Surrogate-model predictions

SrZrN2(10-14) (R-3m)/TiCoSb(110) (F-43m) interface | ML-predicted r²SCAN+rVV10 | work of interfacial separation: 1.48 J m-2